Learned estimates of DFT results for known or invented materials (not first-principles results).

| Crystal | Space group | Theory | Predicted band gap [eV] |
|---|---|---|---|
| LaO(OH) | P21/m | ML-G0W0 with spin-orbit coupling | 6.25 |
| Pt$_{2}$RhRu | No. 99 | ML-HSE06 | 0.00 |